Machine-learning estimates, not calculations

monoclinic HfO2 (space group P21/c), Re on Hf's site next to Y on Hf's site | surrogate HSE06 (remark: shallow levels aren't counted) | charge-state transition level (1-/0) under the CBM 1.74 eV